Surrogate-model predictions

{"formula": "cubic LaMg₂ (100)/trigonal CaMg₂Sb₂ (101̄1)", "xc": "ML-r2SCAN+rVV10", "remark": "this method failed a lab check: work of separation", "interfacial work of separation [J/m²]": 0.99}
{"formula": "rhombohedral AlF₃ (011̄2)/tetragonal Ba₂HfS₄ (001)", "xc": "ML-r2SCAN+rVV10", "interfacial work of separation [J/m²]": 0.7}
{"formula": "hexagonal Yb₃Si₅ (101̄1)/cubic Laves phase MgCu₂ (110)", "xc": "ML-r2SCAN+rVV10", "interfacial work of separation [J/m²]": 2.32}